Machine-learning estimates for known or invented materials (not first-principles results).

* MoYN₃ [P2₁/m, no. 11], point defect Nᵢ: ML-DD-RSH-CAM (remark: further charges may be stable) acceptor level (0/-) above Ev 2.02 eV
* trigonal Ag₂F(011̄1)/rhombohedral BaSnF₆(112̄0) interface: ML-r2SCAN+rVV10 (remark: this method failed a lab check) ideal work of separation (W_sep) 0.50 J m-2
* amorphous ZrN (atomic ratio Zr:N = 51:49): ML-r²SCAN (remark: a learned potential made the glass) per-atom formation energy -1.56 eV atom⁻¹
* Ta₂O₁₁Se₂ [R3̄m, no. 166], point defect C_O, growth conditions giving the lowest defect formation energy: ML-r2SCAN with HSE06 band edges (remark: further charges may be stable) defect formation energy at mid-gap 4.96 eV
* CeS₂ [P2₁/m, no. 11]: ML-r²SCAN electron band mass 13.9 mₑ
* Hf2ZrPd4As4 [Pm]: ML-r²SCAN plasma energy ħω_p 0.95 eV
* (001)-oriented Mn₅ScO₄ surface [C2/m, no. 12]: ML-GGA-PBEsol work function Φ 3.73 eV
* TeLi₂O₄ [I4₁/a, no. 88], point defect La_Te: ML-HSE (remark: further charges may be stable) donor level (+/0) above Ev 1.15 eV
* SrAlF5 [Cmm2], Ge on Al's site, in the growth that favours it most: ML-r2SCAN with HSE06 band edges (remark: further charges may be stable) defect formation energy at mid-gap 0.40 eV
* amorphous Si₂₅.₂Al₇.₃Ti₂.₁O₆₅.₅: ML-HSE (remark: a learned potential made the glass) predicted energy gap including band tails 4.80 eV
* ZnS0.1875Se0.8125/In0.25Ga0.75P on GaAs(001): ML-HSE06 + spin-orbit coupling (remark: this method failed a lab check) conduction band offset (second layer relative to the first layer) 0.12 eV
* LiHf4N5 [Immm], (011) surface: ML-r²SCAN work function Φ 2.53 eV
* KSb₀.₇₅Ta₀.₂₅O₃/KSb₀.₂₅Ta₀.₇₅O₃ heterojunction (substrate: KTa₀.₂₅Sb₀.₇₅O₃(001)): an ML model of a dielectric-dependent hybrid + spin-orbit coupling (remark: this method failed a lab check) conduction band offset (second layer relative to the first layer) 1.10 eV
* amorphous GeSiTe (atomic ratio Ge:Si:Te = 49:8:43): ML-r2SCAN+D3 (remark: a learned potential made the glass) ΔE_form 0.07 eV atom⁻¹
* (001)-oriented ScPrS₃ surface [Pnma, no. 62]: ML-r2SCAN+rVV10 (remark: 4f levels left out) ionization energy 6.24 eV
* (0001)-oriented Ir₂Sc₂S₇ surface [P3₁21, no. 152]: ML-r²SCAN surface energy σ 0.53 J m-2
* Ge₄Se₉ [Pca2₁, no. 29], point defect Cl_Se: ML-r2SCAN+rVV10 with HSE06 band edges (remark: further charges may be stable) acceptor level (0/-) above Ev 1.24 eV
* spinel Zn₂SiO₄: ML-r²SCAN isotope-pure κph at T = 300 K, averaged over directions (BTE, r2SCAN) 9.0 W/m·K
* amorphous SiO2/HfO2 with an oxide layer of 75% Sn and 25% Rb: ML-r²SCAN (remark: a learned potential made the glass; this method failed a lab check; the HfO2 is largely crystalline) ΔVth -0.588 V
* bilayer La₂GeI₂: ML-r2SCAN+rVV10 (remark: this method failed a lab check) work of adhesion (Wad) 0.197 J m-2
* (101̄0)-oriented BeS surface [P6₃mc, no. 186]: ML-r2SCAN+rVV10 surface energy σ 0.82 J m-2
* Ga₀.₅Al₀.₅As/AlP₀.₆₂₅As₀.₃₇₅ heterojunction (substrate: AlP(001)): ML-HSE06 + spin-orbit coupling (remark: this method failed a lab check) conduction band offset (second layer relative to the first layer) -0.37 eV
* (112)-oriented Cu₉Mg₃Si₃GeO₁₂ surface [I4̄m2, no. 119]: ML-r²SCAN surface energy σ 0.92 J m-2
* CdSrSbF [P4/nmm, no. 129]: ML-HSE high-frequency dielectric constant 7.86